Li2BaCd2Ge2 (R-3m, rhombohedral) / ML-DFT-r2SCAN / average elastic wave velocity vm: 2.57 km s⁻¹
PtRuS4 (P21/c, monoclinic) / ML-DFT-r2SCAN / average elastic wave velocity vm: 3.95 km s⁻¹
Cs2U2O7 (Cmc21, orthorhombic) / ML-DFT-r2SCAN / average elastic wave velocity vm: 2.17 km s⁻¹
La2MnH18C15O21 (P-1, triclinic) / ML-r2SCAN+rVV10 / average elastic wave velocity vm: 2.76 km s⁻¹